{"formula": "orthorhombic PdSi(101)/α-GaF3(10-11) interface, fit 2", "xc": "ML-r2SCAN+rVV10 with HSE06 band edges", "remark": "this method failed a lab check", "barrier height Φ_Bn [eV]": 1.88}
{"formula": "orthorhombic LaNi9Ge3BiPdS20 (110) surface", "sg": "Pmc2_1", "xc": "ML-r2SCAN+rVV10", "workfunction [eV]": 5.44}
{"formula": "rhombohedral copper(I) gallium oxide", "sg": "R-3m", "case": "oxygen self-interstitial", "xc": "ML-HSE06 hybrid DFT", "remark": "further charges may be stable", "(+/0) level relative to the valence band maximum [eV]": 0.67}
{"formula": "Os(0001) on Sr-ended SrHfO3(010) (orthorhombic perovskite structure)", "xc": "ML-r2SCAN+rVV10 with HSE06 band edges", "barrier height Φ_Bn [eV]": 2.69}
{"formula": "monoclinic Au2W3InAl5Mn", "sg": "C2", "xc": "ML-r2SCAN meta-GGA", "incompressibility [GPa]": 154}
{"formula": "hexagonal BN(0001) grown on cubic CaS(100), fit 2", "xc": "ML-r2SCAN+rVV10 with HSE06 band edges", "valence band offset ΔE_v (positive if lower in CaS) [eV]": -1.44}
{"formula": "monoclinic Bi8Al15MnAs8", "sg": "C2", "xc": "ML-r2SCAN+rVV10", "E_f [eV per atom]": -0.21}
{"formula": "trigonal GaCoTe3 (0001) surface", "sg": "P-3m1", "xc": "ML-r2SCAN+rVV10", "workfunction [eV]": 4.62}